Estimates, from a fitted model

For each compound: ML-estimated C_44 [gigapascals]; ML-estimated linear thermal expansion coefficient [ppm/°C]; ML-estimated formation enthalpy [eV per atom]
RhSn5Ce | 39, 15, -0.56
Y2Cu5Pt5 | 58, 11, -0.56
Au5Cd8CeLa2 | 27, 17, -0.51
B5Ir2W2 | 170, 6.2, -0.29
La0.74Sc0.26N | 73, 10, -1.7
Fe0.86Si0.14 | 90, 11, -0.14
Tb2Zr2O7 | 90, 9, -3.8
GaNaSe2 | 16, 21, -1.0
Cr0.6W0.4 | 120, 5.5, 0.05
LiNiCl3 | 8.0, 26, -1.4
CrNbMn | 80, 9, -0.10
Yb0.23Nb0.77 (Im-3m) | 24, 9, -0.02
Ti0.73V0.27 (Im-3m) | 39, 9, 0.01
BaKF3 (Pm-3m) | 15, 24, -3.7